compound	symmetry	functional	hole mass [m_e]
SZnNi4O8	P-1	ML-r²SCAN+U	4.6
Cd2PAt	I-42d	ML-r²SCAN+rVV10	0.76
CdPdHf2O7	Cmcm	ML-r²SCAN+rVV10	2.08
Ca2Ga4SO7	P63	ML-DFT-r2SCAN	8.3
BaAlF6	P-1	ML-r²SCAN+U	8.6
antifluorite Ca2Ge	-	ML-DFT-r2SCAN	2.23
HfTi3WSe3O16	P-1	ML-r²SCAN+U	9.9
Bi2BeTaVO9	Cm	ML-r²SCAN+rVV10	1.98